Estimates, from a fitted model

ML-estimated elastic constant C11 [gigapascals]
Cr₇Ge is 305
R3̄ RhBr₃ is 44.9
TlCsTiF₆ is 50.0
Be₂SiO₃.₉₆Se₀.₀₄ is 329
Hf0.6Y0.4O1.909 is 324
YLu2IO4 is 192
NdTiZnO₃ is 249
Sm₀.₉₅Tb₀.₀₅ is 59
AgH is 83
NiPbCo2 is 174
Fe0.9Co0.1 is 220
Pm3̄m GaCu is 140
ordered Rb₀.₅Cs₀.₅Br is 33.0
Fm-3m DyVS4 is 107
Im3̄m Ho₀.₅La₀.₅ is 53
Hf₀.₈₅Mo₀.₁₅ is 183
V0.25Ti0.75 is 139
Y₄N₃ is 253
ReP₂ is 380
Ia-3d Zn3Ga2Ge3O12 is 253
R3c YMoN3 is 207
Ho₀.₉₁W₀.₀₉ is 74
Mo₀.₀₉Ni₀.₉₁ is 293
TiB₁.₉₂Ge₀.₀₅ is 627